1. ScNiCuSn in #216: ML-r2SCAN meta-GGA 650 nm reflectance 54.2 %
2. Y4InRh3F24 in #14: ML-r2SCAN meta-GGA n-type DOS effective mass 11.1 mₑ